Estimates for ideal, clean interfaces

Q: What does ML-r2SCAN+rVV10 give for an Ag(001) coating on MoB(112) (α-MoB type) (remark: this method has passed no lab check, and failed one on pairs that react)?
A: The work of interfacial separation per unit area is 2.32 J m-2.

Task: estimate the ML-r2SCAN+rVV10 result for rhombohedral Ni3S2(10-11) grown on cubic MgSe(100) (remark: this method failed a lab check: work of separation).
Answer: interface separation energy 1.01 J m-2

Task: estimate the ML-r2SCAN+rVV10 result for hexagonal Hf(10-11) grown on hexagonal BN(0001) (remark: this method failed a lab check: work of separation).
Answer: interface separation energy 0.41 J m-2

Q: What does ML-r2SCAN+rVV10 give for P63/mmc VP(10-10) on P63cm YInO3(10-10) (remark: this method failed a lab check: work of separation)?
A: The interface separation energy is 1.41 J m-2.

Task: estimate the ML-r2SCAN+rVV10 result for α-V3S(110) grown on tetragonal Zr9S2(001).
Answer: interface separation energy 3.08 J m-2

Task: estimate the ML-r2SCAN+rVV10 result for cubic HfO2(111) grown on rhombohedral Ba2BiSbO6(0001).
Answer: interface separation energy 0.43 J m-2

Task: estimate the ML-r2SCAN+rVV10 result for monoclinic MoO2(010) grown on layered LiNbO2(0001) (remark: this method failed a lab check: work of separation).
Answer: interface separation energy 1.21 J m-2

Q: What does ML-r2SCAN+rVV10 give for hexagonal Re(0001) grown on orthorhombic Y4C5(100)?
A: The interface separation energy is 2.27 J m-2.

Task: estimate the ML-r2SCAN+rVV10 result for monoclinic BaBiO3(10-1) grown on rock-salt NaI(110).
Answer: interface separation energy 0.56 J m-2

Task: estimate the ML-r2SCAN+rVV10 result for cubic Co2MnGa(100) grown on orthorhombic Sb2S3(101) (remark: this method failed a lab check: work of separation).
Answer: interface separation energy 2.38 J m-2

Q: What does ML-r2SCAN+rVV10 give for orthorhombic BaAg2(011) grown on hexagonal WN(0001)?
A: The interface separation energy is 2.75 J m-2.

Task: estimate the ML-r2SCAN+rVV10 result for B2 HoMg(110) grown on L12 ScRh3(100).
Answer: interface separation energy 4.21 J m-2